Rough figures, taken from calculations and perturbed at random

- Hf0.5Zr0.5O2 in hafnia's polar orthorhombic form, with Hf and Zr in alternate (001) planes, complex of a F atom occupying an O site and a Ta atom occupying a Hf site: approximate HSE06 (+2/+1) level measured from the valence band maximum 4.16 eV
- rutile (TiO2), substitutional Nb on the Ti sublattice next to a H interstitial: approximate HSE06 (remark: sensitive to the host's soft mode) +2/0 charge-state transition energy above the VBM 3.44 eV
- wurtzite AlN, B substituting for Al adjacent to one Ca atom in place of a host Al atom: approximate HSE06 ε(+1/0) above the valence band maximum 0.15 eV
- Si-I, nearest-neighbor pair of substitutional S on the Si sublattice and Pt in place of one Si atom: approximate HSE06 ε(+1/0) referenced to the valence band edge 0.78 eV